Calculated results with some random noise added

formula	symmetry	case	theory	remark	result
GaN (gallium nitride)	-	Mn_Ga-F_i complex	approximate hybrid DFT (HSE06)	Mn_Ga–F_i can rearrange into a lower defect; F_i can rearrange into a lower defect	binding energy (positive if they attract) (Mn_Ga(+1) + F_i(0) → Mn_Ga–F_i(+1)) 1.09 eV
monoclinic hafnium oxide	-	Sc_Hf-Li_i complex	approximate hybrid DFT (HSE06)	-	binding energy (positive if they attract) (Fermi level at mid-gap) 0.87 eV
Al2O3 (alumina)	R-3c	Vac_Al-mediated Si_Al diffusion, corundum, q = -2	approximate DFT (r2SCAN)	-	migration barrier (within the (0 0 1) plane) 2.13 eV
β-Ga2O3	C2/m	N on O's site next to Zn on Ga's site	approximate hybrid DFT (HSE06)	-	transition level above valence band (-1/-2) 3.37 eV